# Predictions of a model fitted to DFT for real and hypothetical materials

niobium in platinum at 600 K / ML-DFT-r2SCAN / free energy of segregation to grain boundaries: -0.1 eV
Zr in Ag at 600 K / ML-DFT-r2SCAN / free energy of segregation to grain boundaries: -0.1 eV
oxygen in silver at 400 K / ML-DFT-r2SCAN / free energy of segregation to grain boundaries: -0.4 eV
thallium in aluminum at 750 K / ML-DFT-r2SCAN / free energy of segregation to grain boundaries: -0.7 eV
indium in gold at 850 K / ML-DFT-r2SCAN / free energy of segregation to grain boundaries: -0.2 eV
zinc in aluminum at 700 K / ML-DFT-r2SCAN / free energy of segregation to grain boundaries: -0.2 eV
phosphorus in aluminum at 650 K / ML-DFT-r2SCAN / free energy of segregation to grain boundaries: -0.6 eV
phosphorus in palladium at 500 K / ML-DFT-r2SCAN / free energy of segregation to grain boundaries: -1.3 eV